Wherever a method is named below, the value is a machine-learned estimate of what it would give, not a calculation or measurement. Some random noise has been added.

The value we adopt for the ML-predicted r2SCAN interfacial work of separation of a layer of Pt(111) on a substrate of IrO2(110) (rutile structure) with F at 1/3 monolayer coverage sandwiched between them (remark: not checked against measurements) is about 0.9 J/m².
Applied to the Cr interstitial and an interstitial S atom side by side in hexagonal La2O3, ML-predicted HSE06 gives the neutral binding energy (referenced to the two isolated neutral defects, positive if pairing is favoured) as 4.74 eV.
The entry for a single Co interstitial paired with Y on the Ga sublattice at nearest-neighbour distance in zinc-blende GaSb records the ML-predicted HSE06 complex binding energy (sum of the two neutral formation energies minus that of the neutral pair) as 1.49 eV.
With exchange and correlation described by ML-predicted r2SCAN, the relaxed interfacial work of separation for Rh(111) bonded to delafossite-type PtCoO2(11-20) with Cl at 6.9 atoms per nm² in between (remark: not checked against measurements) is 0.64 J/m².
Based on ML-predicted r2SCAN, the segregation energy per dopant atom for an interstitial Cr atom at the interface of Ge(001) with an overlayer of Rh (remark: an idealized interface) is estimated at -2.97 eV.
Going by ML-predicted r2SCAN+rVV10, the work of separation (relaxed, with the impurity staying on whichever surface gives the lower energy) for TiN(001)/Ta2C(01-11) (anti-CdI2 structure) with 5.7 atoms of C per square nanometre between film and substrate (remark: this method has passed no lab check, and failed one on pairs that react) should be about 1.93 J/m².
ML-predicted HSE06 | an interstitial C atom and Si occupying one N site in adjacent positions in the BN (F-43m) lattice | pair dissociation energy (energy needed to split the neutral pair into isolated neutral defects) | 2.3 eV
Our ML-predicted HSE06 estimate of the pair binding strength (energy by which the neutral pair lies below its separate neutral constituents) for SrTiO3 (I4/mcm) with Nb on the Sr sublattice sitting right next to La on the Sr sublattice is 0.0 eV.
In this work, the binding energy for SiGe containing Cu occupying one Si site and Y substituting for Ge as nearest neighbours (remark: all defects neutral) at the ML-predicted HSE06 level is about 2.4 eV.
The value we adopt for the ML-predicted HSE06 pair binding energy of substitutional Zn on the Si site next to a vacancy left by a missing Si atom in SiGe (F-43m) (remark: all defects neutral) is 1.3 eV.
According to ML-predicted r2SCAN+rVV10, the relaxed work of separation (impurity left on the energetically preferred surface) for NiAl(110) in contact with MoSi2(001) (molybdenum disilicide structure) across an interface containing H at an areal density of 4.9 nm^-2 (remark: this method has passed no lab check, and failed one on pairs that react) equals about 2.2 J/m2.
In this work, the relaxed interfacial work of separation for Si-ended La2SiO5(010) (X1 oxyorthosilicate structure) covered first with 12.9 atoms of Cl per square nanometre and then with CuAu(101) (remark: this method failed a lab check: a work of adhesion's change between two substrates) at the ML-predicted r2SCAN+rVV10 level is 0.5 J/m².
Based on ML-predicted r2SCAN, the minimum segregation energy (interface minus semiconductor interior, at the most favourable site) for EuSi2 on Ge(110) with a single As atom replacing Ge at the interface (remark: an idealized interface) is estimated at -1.8 eV.
ML-predicted r2SCAN predicts the interfacial work of separation (both surfaces relaxed, impurity retained by the one that binds it more strongly) for Nb(110)/TiN(001) (rock salt structure) with H at 3.4 atoms per nm² between film and substrate (remark: not checked against measurements) to be 1.90 J/m2.
Q: What is the ML-predicted r2SCAN relaxed separation energy per unit area for the Ni(111)/PtCoO2(01-12) (delafossite structure) interface with 8.7e14 atoms/cm² of N (remark: not checked against measurements)? A: 1.5 J/m2.
ML-predicted HSE06 pairing energy (isolated neutral defects minus neutral pair, positive if bound) for an adsorbed N atom as a nearest neighbour of one Li atom adsorbed on the sheet in monolayer MoTe2: 2.1 eV.
For the complex formed when an interstitial Mo atom joins the dopant-decorated vacancy C4V in germanium, ML-predicted HSE06 gives the interstitial binding energy (relative to the existing neutral cluster and a distant neutral interstitial, positive if bound) as 4.3 eV.
